| crystal | symmetry | system | functional | remark | result |
|---|---|---|---|---|---|
| BiNbO4 | No. 30 | - | ML-DFT-r2SCAN | - | B_0 98 GPa |
| crystalline TiScC2 on an a-HfO2 substrate | - | - | ML-DFT-r2SCAN | a learned potential made the glass | work per unit area to separate the interface without relaxation 3.86 J m⁻² |
| La3Hf2Zn3 | No. 71 | - | ML-DFT-r2SCAN | - | ΔH_f -0.17 eV per atom |
| melt-quenched amorphous Si0.58Al0.29Sc0.13O1.79 | - | - | ML-DFT-HSE06 | a learned potential made the glass | predicted band gap (tail states included) 5.66 eV |
| Ti2Nb3Co4PtGe5 | No. 62 | - | ML-DFT-HSE06 | - | predicted band gap 0.00 eV |
| Ca4Hf2IBr3N4 (10-1) surface | No. 1 | from the bulk band edges | ML-DFT-r2SCAN | - | ionization potential 4.77 eV |
| Bi3Hf on an a-SiO2 substrate | - | - | ML-DFT-r2SCAN | a learned potential made the glass; this method failed a lab check | effective workfunction Φ_eff 4.08 eV |
| PdTiO2 | Pmma | - | ML-r²SCAN+U+rVV10 | - | predicted band gap 0.00 eV |
| AgAlGeS4 | No. 82 | antisite aluminum on the germanium sublattice, at the allowed chemical potentials that minimize its formation energy | ML-r²SCAN with HSE06 band edges | further charges may be stable | defect formation energy E^f for a mid-gap Fermi level 0.01 eV |
| LaI2Br | No. 36 | temperature: 300 | ML-r²SCAN+rVV10 | - | directionally averaged lattice thermal conductivity κ_l at room temperature for a monoisotopic composition (Peierls–Boltzmann equation, r2SCAN) 1.16 W m⁻¹ K⁻¹ |
| GdIn3O6 | No. 24 | - | ML-DFT-r2SCAN | - | predicted band gap 1.97 eV |
| zincblende ZnTe | - | neutral tellurium vacancy, in the tellurium-rich limit | ML-r²SCAN+rVV10 | - | defect formation energy 3.64 eV |
| La2GeTe3O14 | No. 2 | temperature: 300 | ML-DFT-r2SCAN | - | directionally averaged lattice thermal conductivity κ_l at room temperature for a monoisotopic composition (Peierls–Boltzmann equation, r2SCAN) 5.2 W m⁻¹ K⁻¹ |
| Ag3Sn2Ge3P6 | No. 217 | carbon-on-phosphorus substitution | ML-DFT-HSE06 | further charges may be stable | (0/-) charge transition level above the VBM 0.03 eV |
| amorphous Fe88La12 oxide | - | - | ML-r²SCAN with HSE06's shift | a learned potential made the glass; this method failed a lab check | predicted optical band gap E_g from the Tauc plot 3.94 eV |
| Ba2Br4Al3Sn | No. 115 | - | ML-DFT-r2SCAN | - | free-carrier plasma frequency 3.24 eV |